Surrogate-model predictions:

ML-r2SCAN and r2SCAN+rVV10 predicts that CdGa2As2 in P21/c has an ε_inf of 16.
ML-r2SCAN+U and HSE06 predicts that Ga9CrO12(BO3)2 in P1, No. 1 has an ε_inf of 3.3.
ML-HSE06 gives Bi12SiO20 in I23 an ε_inf of 5.3.
ML-r2SCAN+U and HSE06 gives Rb3YTiCrO8 in Amm2, No. 38 an ε_inf of 3.1.
ML-HSE06 predicts that Fr2RbGaF6 in Fm-3m, No. 225 has an ε_inf of 2.3.
ML-r2SCAN predicts that Hf2CoCuSn2 in P-4m2 has a high-frequency dielectric constant ε∞ (r2SCAN) of 20.
ML-HSE06 predicts that Mn2HfF8 in C2/m, No. 12 has an ε_inf of 2.2.
ML-HSE06 gives Mg2In3CrO8 in R-3m an ε_inf of 3.7.
ML-r2SCAN predicts that Fe3VO7 in R3m has a high-frequency dielectric constant ε∞ (r2SCAN) of 5.5.
ML-r2SCAN and r2SCAN+rVV10 gives RbMgCd3Ag3B4S12 in P-1 an ε_inf of 4.9.
ML-HSE06 gives BaCuBTe3 in P63/m, No. 176 an ε_inf of 6.5.
ML-HSE06 predicts that K8AlSn2F9 in I-43m has an ε_inf of 2.7.
ML-r2SCAN predicts that RbLi6Tb2BiO9 in R-3m has an ε_inf of 3.6.
ML-r2SCAN predicts that La2MoN4 in Fddd, No. 70 has an ε_inf of 6.9.
ML-HSE06 predicts that BaSrYBiO6 in F-43m, No. 216 has an ε_inf of 4.0.
ML-HSE06 predicts that LiMnPO4 in Pnma has an ε_inf of 2.8.
ML-HSE06, on the structure from r2SCAN predicts that CrO in Pmmn has an ε_inf of 5.1.
ML-r2SCAN predicts that Cs2Nd2ScTaO8 in C2, No. 5 has an ε_inf of 3.8.
ML-HSE06 gives LiNpGeOF6 in Pmmn an ε_inf of 2.6.
ML-HSE06, on the structure from r2SCAN+U predicts that Ca2CrVO6 in P21/c has an ε_inf of 6.2.
ML-r2SCAN gives Ga2Al4O9 in P63cm, No. 185 a high-frequency dielectric constant ε∞ (r2SCAN) of 3.3.
ML-r2SCAN+rVV10 and HSE06 predicts that KSe3 in C2, No. 5 has an ε_inf of 6.8.
ML-r2SCAN gives InZrSbO6 in P21/c an ε_inf of 4.3.
ML-HSE06 predicts that Ca2RhRuO6 in R-3, No. 148 has an ε_inf of 10.